Approximate values from a learned model for known or invented materials (not first-principles results).

Crystal, Symmetry, Case, Method, Result
Co2Cu5Ni5W2C10(0001) surface, #160, -, ML-DFT-r2SCAN, work function 4.78 eV
LaPdCrO6, P-31c, -, ML-DFT-HSE06, predicted band gap 1.79 eV
Mn4SnTe2, #139, absolute temperature 300 K, ML-r2SCAN+rVV10, isotopically pure lattice thermal conductivity 2.57 W/(m K)
Cs3K9NbTe6S4, #8, -, ML-r2SCAN+rVV10, hole mass 5.6 m_e
CuAuGeSe3, #29, -, ML-DD-RSH-CAM with spin-orbit coupling, predicted band gap 1.48 eV
NaNiF3, #62, -, ML-DFT-r2SCAN, formation energy -2.58 eV per atom
KZn9Cd6FeO23, #1, -, ML-r2SCAN+U, mean electron effective mass 3.8 electron masses
RaCe9Ti2S8, #129, -, ML-DFT-r2SCAN, bulk modulus 66 GPa